| Formula | Functional | Remark | Separation work [J/m²] |
|---|---|---|---|
| hexagonal ScB2(11-20) with an orthorhombic CrB4(100) overlayer | ML-r²SCAN+rVV10 | this method failed a lab check | 5.01 |